amorphous Ti44La33Al23 oxide by ML-r2SCAN with HSE06's shift (remark: a learned potential made the glass; this method failed a lab check) => predicted band gap energy by the Tauc method 4.5 eV
MnCoNiGa [P4/nmm, No. 129], (100) surface by ML-RPBE => RPBE ΔE_ads(*N) -0.7 eV
In5GeIrSi2O8Se [I4] by ML-r2SCANh (remark: without LO-TO splitting) => highest-frequency Γ mode without LO–TO splitting 954 cm⁻¹
PbHfO₃/SrZr₀.₅Sn₀.₅O₃ heterojunction, coherently strained to (001)-oriented KNbO₃ by an ML model of a dielectric-dependent hybrid + SOC (remark: this method failed a lab check) => barrier height for holes going from the first layer to the second layer 1.4 eV